The tabulated ML-estimated modulus of compression of NaPrO2 (space group P21/c) is 77 gigapascals.

NaGa0.8Fe0.2Si2O6, ML-estimated modulus of compression: 123 GPa (RT)

Cmce Mn0.74Ni2.26V2O8 features an ML-estimated incompressibility of 120 gigapascals.

In the case of Er0.19La0.81VO4, the room-temperature ML-estimated bulk modulus is 111 GPa.

Pt2O has an ML-estimated incompressibility of 206 GPa at room temperature.

If I recall correctly, As3Cu7S11 has an ML-estimated bulk modulus of 85 gigapascals.